Surrogate-model predictions

polar orthorhombic HfO2, nearest-neighbour pair of an interstitial K atom and one N atom in place of a host O atom by ML-HSE06 => energy released by the reaction N_O(+5) + K_i(+1) → N_O–K_i(+6) -0.32 eV
Hf0.5Zr0.5O2 in hafnia's polar orthorhombic form, with Hf and Zr in alternate (001) planes, N_O-Na_Zr pair by ML-predicted HSE06 => Fermi-level-dependent binding energy at the conduction band's bottom -0.79 eV
β-Ga2O3, In_Ga-F_i complex by ML-estimated HSE06 => complex binding energy, In_Ga(0) + F_i(+1) → In_Ga–F_i(+1) 0.04 eV
4H-SiC, P on the Si sublattice and a vacancy on the Si sublattice side by side by ML-predicted HSE06 => binding energy (positive if they attract) (P_Si(+1) + v_Si(-1) → P_Si–v_Si(0)) 0.66 eV